Predictions of a model fitted to DFT for materials that may not exist (not simulated directly):

ML-HSE06 + SOC gives In0.25Ga0.75As0.1875P0.8125/Al0.25Ga0.75P on GaAs(001) (remark: this method failed a lab check) a valence band offset (In0.25Ga0.75As0.1875P0.8125 relative to Al0.25Ga0.75P) of 0.1 eV.
ML-HSE06 gives rhombohedral Zr7Ag4S16 [R3m, No. 160] a predicted E_gap of 1.3 eV.
ML-r²SCAN gives the (100) surface of Nb2Ni3Se8 [Pbam] a γ_surf of 0.2 J m-2.
ML-r²SCAN predicts that La on amorphous ZrO2 with 2 O/nm² between them (remark: a learned potential made the glass) has an unrelaxed W_sep of 4.3 J m-2.
ML-r²SCAN predicts that monoclinic NaHfO5As [C2/c, No. 15] (at 300 K) has a kL (no isotope scattering) of 2.1 W/mK.
ML-r²SCAN gives Sr-Al-Si-Ta-O glass (cation ratio Sr:Al:Si:Ta = 47:37:9:7) (remark: a learned potential made the glass) a predicted electronic band gap taking tail states into account of 3.9 eV.
ML-r²SCAN+rVV10 with HSE06 band edges gives La3TaO7 (100)/GaP (110) a valence band offset (La3TaO7 relative to GaP) of -1.3 eV.
ML-HSE06 gives monoclinic AuCuIr4 [C2/m, No. 12] a predicted E_gap of 0.0 eV.
ML-r²SCAN+rVV10 gives Na(O2)F2 [P-1] (remark: without LO-TO splitting) a highest Γ-point phonon frequency of 1564 cm^-1.
ML-r²SCAN+rVV10 with HSE06 band edges predicts that the point defect Y_{Ca} in monoclinic Al2CaBa2As4 [C2/m, No. 12] (in the growth that favours it most) (remark: further charges may be stable) has an energy of defect formation with the Fermi level at the gap centre of -0.1 eV.
ML-r²SCAN+rVV10 predicts that BaMgMo6O8 [P1] has an E_f of -2.0 eV atom⁻¹.
an ML model of the study of adsorption in HSE06+D4 (starting from r²SCAN's structures) gives monoclinic Pt4B3 (1 1 -1) [C2/c, No. 15] a H adsorption energy (HSE06+D4) of -0.6 eV.
ML-r²SCAN+U predicts that MnSbO3 [Pmna] has a shear modulus of 42 GPa.
ML-r²SCAN+rVV10 gives the Al (100)/OsP2 (101) interface (remark: this method failed a lab check) a work of separation per unit area of 2.9 J m-2.
ML-r²SCAN predicts that cubic CrYSr2N6 [Fm-3m, No. 225] has a predicted E_gap of 0.0 eV.
ML-r²SCAN predicts that monoclinic ZrCo3O5 (1 1 2) [P21/c, No. 14] has an ionisation energy of 4.6 eV.
ML-r²SCAN+rVV10 gives O2La2Bi2P [I4/mmm] an ωp of 4.3 eV.
ML-r²SCAN+rVV10 with HSE06 band edges predicts that Na (110) on ThO2 (110) has an n-type SBH of 1.8 eV.
ML-r²SCAN+rVV10 predicts that monoclinic C10H8CaF4O6 [C2/c, No. 15] has an E_f of -1.0 eV atom⁻¹.
ML-r²SCAN+rVV10 predicts that Si25.2Al12.6B5.7O13.6N42.9 glass (remark: a learned potential made the glass) has a modulus of elasticity in tension of 208 GPa.
ML-r²SCAN+rVV10 gives bismuth-germanium-arsenic-selenium glass (13 at.% Bi, 13 at.% Ge, 30 at.% As and 44 at.% Se) (remark: a learned potential made the glass) a gravimetric density of 5.0 g/cm³.
ML-r²SCAN+rVV10 predicts that rhombohedral InLi3O3 (11-23) [R-3, No. 148] has an ionisation energy of 4.7 eV.
ML-r²SCAN+U and HSE06 gives In3O3(AsO4) [R3m] a static dielectric constant κ of 10.
ML-r²SCAN predicts that hexagonal InNb3Ta3SiAs6S6 [P63/mcm, No. 193] has a shear modulus of 29 GPa.